Output of a DFT surrogate for known or invented materials (not simulated directly)

Nb2Se3 (P2_1/m), (10-1) slab; ML-RPBE; adsorption energy of N by RPBE 0.77 eV